Estimates for ideal, clean interfaces

crystal & functional & remark & work of separation [J/m²] \\
\hline
Fm-3m Pd(100) on P4/mbm V3B2(201) & ML-predicted r2SCAN+rVV10 & - & 4.79 \\
P63/mcm Hf5Ge3(0001) on F-43m GaAs(111)B & ML-predicted r2SCAN+rVV10 & this method failed a lab check: work of separation & 2.81 \\
I4/mmm TiH2(101) on Fm-3m NaCl(110) & ML-predicted r2SCAN+rVV10 & this method failed a lab check: work of separation & 0.37 \\
BP (100) [F-43m] on ScPdSb (100) [F-43m] & ML-predicted r2SCAN+rVV10 & - & 2.47 \\